Surrogate-model predictions

Formula  Functional  Interfacial work of separation [J m-2]
cubic CdF2 (110) covered by cubic Ge (110)  ML-estimated r2SCAN+rVV10  1.4
Pnma Ni2Si(101) on P6/mmm YB2(11-20)  ML-estimated r2SCAN+rVV10  3.4